Surrogate-model predictions for possibly hypothetical materials.

According to ML-DFT-r2SCAN, Li₂CuAs(101̄0) surface in P6₃/mmc, no. 194 has a N adsorption energy (r2SCAN) of 1.50 eV.
At the ML-r2SCAN+U+rVV10 level, C₅H₁₁NiNO₆ in Cc, no. 9 shows a me* of 22.3 mₑ.
According to ML-r2SCAN+rVV10, monolayer phosphorene on Zr(0001) has an energy per unit area to separate the interface into unrelaxed slabs of 5.20 J m-2.
At the ML-r2SCAN+rVV10 level, I4/mcm Fe2B(001) on Pnma Sr3GeO(010) (remark: this method failed a lab check) shows a work of separation per unit area of 1.68 J m-2.